Machine-learning estimates, not calculations

4H-SiC (space group P63mc), 1NN complex of Cl on the Si sublattice with K at an interstitial site by ML-predicted HSE06 (remark: shallow levels aren't counted) -> transition level above valence band (+2/+1) 1.51 eV